Estimated by a model fitted to DFT

{"formula": "Pm-3n Nb3Sn(100) on Fm-3m Ni(100)", "xc": "ML-estimated r2SCAN+rVV10", "work of separation W_sep [J m-2]": 3.82}
{"formula": "tetragonal ZrO2(001)/orthorhombic Rb2Se3(010) junction", "xc": "ML-estimated r2SCAN+rVV10", "work of separation W_sep [J m-2]": 0.49}
{"formula": "tetragonal CuAl2(211)/orthorhombic BaAg2(011) junction", "xc": "ML-estimated r2SCAN+rVV10", "work of separation W_sep [J m-2]": 1.6}
{"formula": "R-3m PtCoO2(11-20) on Cmcm BaPd(010)", "xc": "ML-estimated r2SCAN+rVV10", "work of separation W_sep [J m-2]": 2.17}
{"formula": "tetragonal InBi(001)/hexagonal VB2(10-12) junction", "xc": "ML-estimated r2SCAN+rVV10", "work of separation W_sep [J m-2]": 1.86}
{"formula": "cubic ScB12(111)/hexagonal YCu5(0001) junction", "xc": "ML-estimated r2SCAN+rVV10", "work of separation W_sep [J m-2]": 5.3}
{"formula": "Fm-3m PtSn2(111) on F-43m AlSb(111)A", "xc": "ML-estimated r2SCAN+rVV10", "remark": "this method failed a lab check: work of separation", "work of separation W_sep [J m-2]": 1.08}
{"formula": "P4/mmm TiAlN2(001) [rock salt (100)] on Pnnm FeSe2(001)", "xc": "ML-estimated r2SCAN+rVV10", "remark": "this method failed a lab check: work of separation", "work of separation W_sep [J m-2]": 1.96}
{"formula": "AlB2-type YSi2(10-10)/cubic C(100) junction", "xc": "ML-estimated r2SCAN+rVV10", "remark": "this method failed a lab check: work of separation", "work of separation W_sep [J m-2]": 3.55}
{"formula": "trigonal TiTe2(0001)/tetragonal Co2B(101) junction", "xc": "ML-estimated r2SCAN+rVV10", "work of separation W_sep [J m-2]": 1.44}
{"formula": "hexagonal SrPd5(10-10)/orthorhombic InGaN2(100) [wurtzite (11-20)] junction", "xc": "ML-estimated r2SCAN+rVV10", "remark": "this method failed a lab check: work of separation", "work of separation W_sep [J m-2]": 2.34}
{"formula": "Fd-3m Bi2Ru2O7(110) on Fm-3m Au(110)", "xc": "ML-estimated r2SCAN+rVV10", "work of separation W_sep [J m-2]": 1.48}